According to ML-HSE06 with spin–orbit coupling, InAs0.8125P0.1875/GaSb on In0.625Ga0.375Sb(001) (remark: this method failed a lab check) has a valence band offset ΔE_v (positive if lower in GaSb) of -0.5 eV.

According to ML-HSE06 with spin–orbit coupling, the AlSb₀.₆₂₅P₀.₃₇₅/Ga₀.₅In₀.₅As interface on InP(001) (remark: this method failed a lab check) has a valence band offset ΔE_v (positive if lower in In₀.₅Ga₀.₅As) of 0.0 eV.

According to ML-HSE06 with spin–orbit coupling, the Al₀.₂₅Ga₀.₇₅As₀.₈₇₅P₀.₁₂₅/Al₀.₅In₀.₅Sb interface on InP(001) (remark: this method failed a lab check) has a valence band offset ΔE_v (positive if lower in In₀.₅Al₀.₅Sb) of -0.8 eV.

At the ML-HSE06 with spin–orbit coupling level, the AlSb₀.₃₁₂₅As₀.₆₈₇₅/In₀.₅Al₀.₂₅Ga₀.₂₅As₀.₃₁₂₅P₀.₆₈₇₅ interface on In₀.₂₇Ga₀.₇₃As(001) (remark: this method failed a lab check) shows a valence band offset ΔE_v (positive if lower in In₀.₅Al₀.₂₅Ga₀.₂₅As₀.₃₁₂₅P₀.₆₈₇₅) of 0.4 eV.